Estimates for ideal, clean interfaces

Formula & Functional & Work of interfacial separation [J m-2] \\
\hline
Rh(100) [Fm-3m] on FeAl3Si2(001) [Pbcn] & surrogate r2SCAN+rVV10 & 5.48 \\